Output of a DFT surrogate for materials that may not exist:

ML-r²SCAN predicts that melt-quenched amorphous S25Se35W40 (remark: a learned potential made the glass) has a static relative permittivity εr of 13.5.
ML-r²SCAN+rVV10 with HSE06 band edges gives a H interstitial defect (H_i) in barium phosphide BaP3 [C2/m] (under the most favorable growth conditions for the defect) (remark: further charges may be stable) a formation energy with the Fermi level at midgap of 1.06 eV.
ML-r²SCAN+rVV10, averaged at 300 K gives O12 Si2 Sr2 Ti1 Zr2 [C2/c] an average hole effective mass of 4.4 m_e.
ML-r²SCAN+rVV10 gives bilayer NbOsTe4 (remark: this method failed a lab check) a work of separation of 0.374 J/m².
ML-r²SCAN with HSE06 band edges gives Ni on the O site (NiO) in barium zirconium oxide BaZrO3 [Pnma] (under the most favorable growth conditions for the defect) (remark: further charges may be stable) a formation energy with the Fermi level at midgap of 1.98 eV.
an ML model of a dielectric-dependent hybrid+SOC gives β-Ga2O3/β-AlIn0.25Ga0.75O3 on β-Al1.5Ga0.5O3(−201) (remark: this method failed a lab check) a valence band offset of β-Ga2O3 with respect to β-AlIn0.25Ga0.75O3 of -0.01 eV.
ML-HSE gives As2 Cl4 Hg4 Zn1 [I-4] a predicted band-gap energy of 2.40 eV.
ML-r²SCAN+rVV10 with HSE06 band edges predicts that ZnGa2O4(001) with a Bi(0001) overlayer has an n-type Schottky barrier height of 1.04 eV.
ML-HSE predicts that SrInBi2 [P42/m] has a predicted band-gap energy of 0.00 eV.
ML-r²SCAN+rVV10 predicts that a (11-20) slab of barium bismuth oxide Ba7Bi8O24 [R32] has a surface energy σ of 0.84 J/m².
ML-r²SCANh predicts that Ag24 O32 P7 V1 [I23] has a predicted band-gap energy of 1.46 eV.
ML-r²SCAN predicts that the (100) surface of Ca2Mg2Hf3SnO12 [P41] has an IP of 5.19 eV.
ML-r²SCAN gives ordered Ga0.75In0.25 [Pmm2] a formation energy per atom of 0.12 eV atom⁻¹.
ML-r²SCAN with HSE06's shift predicts that melt-quenched amorphous Zr0.82La0.18OxNy (N/(N+O) = 0.17) (remark: a learned potential made the glass; this method failed a lab check) has a predicted Tauc band gap of 3.72 eV.
ML-r²SCAN predicts that the zinc gallium molybdenum oxide ZnGa6Mo9O38 [R-3] has a static εr of 8.1.
ML-DD-RSH-CAM predicts that Cu on Mg's site in Mg3ZnSe4 [P-43m] (remark: further charges may be stable) has an acceptor ionization energy (0/-) of 2.22 eV.